Estimated by a model fitted to DFT

Formula & Theory & Remark & Work of separation [J/m²] \\
\hline
Fm-3m ThP(100) on Pm-3m BaNbO3(100) & surrogate r2SCAN+rVV10 & - & 2.39 \\
Sr(001) on top of TiSi-terminated Ti$_5$Si$_3$(10$\bar{1}$1) (Mn5Si3 structure) & surrogate r2SCAN+rVV10 & this method has passed no lab check, and failed one on pairs that react & 1.75 \\
Na(110) on MoN(10−11) (δ-MoN structure) & surrogate r2SCAN+rVV10 & this method has passed no lab check, and failed one on pairs that react & 1.43 \\
film of Ba$_2$PbO$_4$(110) on CrSi$_2$(10$\bar{1}$0) & surrogate r2SCAN+rVV10 & - & 2.97 \\